Surrogate-model predictions for possibly hypothetical materials (not calculations):

We ran ML-r2SCAN on Cu2Se3SiTeZn (space group Cm, no. 8) and found that its electron effective mass is 0.140 m_0.
When Rb4K2Be2O5 (space group Cmcm) is calculated with ML-r2SCAN, the electron effective mass is 0.46 m_0.